Estimates from a network trained on simulations (not first-principles results):

- ordered Ga$_{0.25}$Al$_{0.75}$N [Pm], N-site Se ($\mathrm{Se_{N}}$), in the growth that favours it most: ML-r2SCAN with HSE06 band edges (remark: further charges may be stable) E$_{f}$(q = +1, E$_{F}$ = E$_{VBM}$) 0.19 eV
- P$_{3}$N$_{5}$ [C2/c], H interstitial ($\mathrm{H_{i}}$), in the growth that favours it most: ML-r2SCAN with HSE06 band edges (remark: further charges may be stable) E$_{f}$(q = +1, E$_{F}$ = E$_{VBM}$) -0.86 eV
- Cu2InBTe4 [I-42m], F_{Te}, at the defect's most favorable μ limit: ML-r2SCAN+rVV10 with HSE06 band edges (remark: further charges may be stable) E$_{f}$(q = +1, E$_{F}$ = E$_{VBM}$) 2.07 eV
- Ta$_{3}$V$_{5}$Ag$_{10}$Sb$_{2}$O$_{30}$ [P-1], Ta-site Pt ($\mathrm{Pt_{Ta}}$), in the growth that favours it most: ML-r2SCAN with HSE06 band edges (remark: further charges may be stable) E$_{f}$(q = +1, E$_{F}$ = E$_{VBM}$) 1.17 eV
- La$_{3}$AgSiS$_{7}$ [P6$_{3}$], S-site Cl ($\mathrm{Cl_{S}}$), in the growth that favours it most: ML-r2SCAN with HSE06 band edges (remark: further charges may be stable) E$_{f}$(q = +1, E$_{F}$ = E$_{VBM}$) -0.89 eV
- CaMg$_{3}$(SiSe$_{3}$)$_{4}$ [R32], Mg-site Mn ($\mathrm{Mn_{Mg}}$), in the growth that favours it most: ML-r2SCAN with HSE06 band edges (remark: further charges may be stable) E$_{f}$(q = +1, E$_{F}$ = E$_{VBM}$) -0.47 eV
- SnZn$_{2}$YTe$_{4}$ [I-42m], Y-site In ($\mathrm{In_{Y}}$), in the growth that favours it most: ML-r2SCAN+rVV10 with HSE06 band edges (remark: further charges may be stable) E$_{f}$(q = +1, E$_{F}$ = E$_{VBM}$) 0.43 eV
- CaI2 [Pnma], Ca vacancy, in the growth that favours it most: ML-r2SCAN with HSE06 band edges (remark: further charges may be stable) E$_{f}$(q = +1, E$_{F}$ = E$_{VBM}$) 2.85 eV
- Ba2LaBiO6 [C2/m], Sb on Bi's site, in the growth that favours it most: ML-r2SCAN with HSE06 band edges (remark: further charges may be stable) E$_{f}$(q = +1, E$_{F}$ = E$_{VBM}$) -0.90 eV
- yttrium gallium garnet (Y$_{3}$Ga$_{5}$O$_{12}$), H interstitial ($\mathrm{H_{i}}$), in the growth that favours it most: ML-r2SCAN with HSE06 band edges (remark: further charges may be stable) E$_{f}$(q = +1, E$_{F}$ = E$_{VBM}$) -1.97 eV
- ordered Mg$_{0.75}$Zn$_{0.25}$Se [P-43m], Mg-site Fe ($\mathrm{Fe_{Mg}}$), in the growth that favours it most: ML-r2SCAN+rVV10 with HSE06 band edges (remark: further charges may be stable) E$_{f}$(q = +1, E$_{F}$ = E$_{VBM}$) -0.93 eV
- alpha-CaSiN$_{2}$, H interstitial ($\mathrm{H_{i}}$), in the growth that favours it most: ML-r2SCAN with HSE06 band edges (remark: further charges may be stable) E$_{f}$(q = +1, E$_{F}$ = E$_{VBM}$) -0.79 eV
- Bi$_{6}$MgO$_{7}$(PO$_{4}$)$_{2}$ [C2], vacant Mg site ($\mathrm{Va_{Mg}}$), in the growth that favours it most: ML-r2SCAN with HSE06 band edges (remark: further charges may be stable) E$_{f}$(q = +1, E$_{F}$ = E$_{VBM}$) 2.26 eV
- NaCa2Si3O8(OH) [P-1], P on Si's site, in the growth that favours it most: ML-r2SCAN with HSE06 band edges (remark: further charges may be stable) E$_{f}$(q = +1, E$_{F}$ = E$_{VBM}$) -2.44 eV
- Zn7Ga7Ag7Se32S [Ama2], Ag vacancy, in the growth that favours it most: ML-r2SCAN+rVV10 with HSE06 band edges (remark: further charges may be stable) E$_{f}$(q = +1, E$_{F}$ = E$_{VBM}$) 0.80 eV
- BaSr$_{2}$CaSb$_{2}$O [I4mm], Sb interstitial ($\mathrm{Sb_{i}}$), in the growth that favours it most: ML-r2SCAN with HSE06 band edges (remark: further charges may be stable) E$_{f}$(q = +1, E$_{F}$ = E$_{VBM}$) 1.92 eV
- AgBa2GaS4 [I-42m], Ba on Ga's site, in the growth that favours it most: ML-r2SCAN with HSE06 band edges (remark: further charges may be stable) E$_{f}$(q = +1, E$_{F}$ = E$_{VBM}$) 2.63 eV
- Mg$_{2}$SbN$_{3}$ [Cmc2$_{1}$], H interstitial ($\mathrm{H_{i}}$), in the growth that favours it most: ML-r2SCAN with HSE06 band edges (remark: further charges may be stable) E$_{f}$(q = +1, E$_{F}$ = E$_{VBM}$) -0.86 eV
- NaY$_{2}$InS$_{4}$ [R-3m], vacant S site ($\mathrm{Va_{S}}$), in the growth that favours it most: ML-r2SCAN+rVV10 with HSE06 band edges (remark: further charges may be stable) E$_{f}$(q = +1, E$_{F}$ = E$_{VBM}$) 1.86 eV
- SrMoN$_{3}$ [P1], H interstitial ($\mathrm{H_{i}}$), in the growth that favours it most: ML-r2SCAN with HSE06 band edges (remark: further charges may be stable) E$_{f}$(q = +1, E$_{F}$ = E$_{VBM}$) -0.22 eV
- Sr$_{3}$SnP$_{3}$ [P2$_{1}$/c], P-site Se ($\mathrm{Se_{P}}$), in the growth that favours it most: ML-r2SCAN+rVV10 with HSE06 band edges (remark: further charges may be stable) E$_{f}$(q = +1, E$_{F}$ = E$_{VBM}$) 0.46 eV
- ordered ZnSe$_{0.8}$S$_{0.2}$ [R3m], H interstitial ($\mathrm{H_{i}}$), in the growth that favours it most: ML-r2SCAN with HSE06 band edges (remark: further charges may be stable) E$_{f}$(q = +1, E$_{F}$ = E$_{VBM}$) 0.77 eV
- CaS [Fm-3m], Ca-site Tm ($\mathrm{Tm_{Ca}}$), in the growth that favours it most: ML-r2SCAN with HSE06 band edges (remark: further charges may be stable) E$_{f}$(q = +1, E$_{F}$ = E$_{VBM}$) -2.90 eV
- Ag$_{2}$GaBSe$_{4}$ [I-4], vacant Se site ($\mathrm{Va_{Se}}$), in the growth that favours it most: ML-r2SCAN with HSE06 band edges (remark: further charges may be stable) E$_{f}$(q = +1, E$_{F}$ = E$_{VBM}$) 1.95 eV